Estimated by a model fitted to DFT

## orthorhombic Cu2GeTe3(010)/cubic KCl(100) junction
surrogate r2SCAN+rVV10 results
remark: this method failed a lab check: work of separation
work of separation: 0.2 J/m²

## body-centered cubic Nb(100)/cubic La(110) junction
surrogate r2SCAN+rVV10 results
work of separation: 2.68 J/m²

## Pm-3m YZn(110) on Fm-3m MnSe(100)
surrogate r2SCAN+rVV10 results
remark: this method failed a lab check: work of separation
work of separation: 1.62 J/m²

## Fm-3m Cu(100) on I-42d CuBS2(101)
surrogate r2SCAN+rVV10 results
remark: this method failed a lab check: work of separation
work of separation: 1.87 J/m²

## Fm-3m Au(111) on Pnma ScAlO3(100)
surrogate r2SCAN+rVV10 results
remark: this method failed a lab check: work of separation
work of separation: 0.86 J/m²

## C11b TaNi2(112)/orthorhombic Cd2GeAs4(001) junction
surrogate r2SCAN+rVV10 results
remark: this method failed a lab check: work of separation
work of separation: 2.52 J/m²

## body-centered cubic V(110)/cubic Cs2TeBr6(111) junction
surrogate r2SCAN+rVV10 results
remark: this method failed a lab check: work of separation
work of separation: 1.55 J/m²

## hexagonal NbN(10-11)/B2 YbIn(110) junction
surrogate r2SCAN+rVV10 results
work of separation: 2.66 J/m²

## B1 ErAs(100)/hexagonal close-packed Os(0001) junction
surrogate r2SCAN+rVV10 results
work of separation: 2.73 J/m²

## hexagonal NdGa2(0001)/hexagonal K3P(0001) junction
surrogate r2SCAN+rVV10 results
remark: this method failed a lab check: work of separation
work of separation: 0.67 J/m²

## WC-type ZrTe(10-11)/tetragonal Ta5Ge3(101) junction
surrogate r2SCAN+rVV10 results
work of separation: 3.34 J/m²

## P6/mmm VB2(10-11) on Fddd Ag2SO4(011)
surrogate r2SCAN+rVV10 results
remark: this method failed a lab check: work of separation
work of separation: 1.22 J/m²

## Os(0001)–WC-terminated ζ-Fe2N-type W2C(110) interface
surrogate r2SCAN+rVV10 results
remark: this method has passed no lab check, and failed one on pairs that react
work of separation: 4.73 J/m²

## Nb(110) on Ga2O3(11−20) (corundum structure)
surrogate r2SCAN+rVV10 results
remark: this method failed a lab check: a work of adhesion's change between two substrates
work of separation: 3.35 J/m²

## P-6m2 MoC(11-20) on Pm-3m NiAl(110)
surrogate r2SCAN+rVV10 results
work of separation: 3.35 J/m²

## MgCu2-type HfMo2(110)/hexagonal Nb2GaC(0001) junction
surrogate r2SCAN+rVV10 results
work of separation: 4.59 J/m²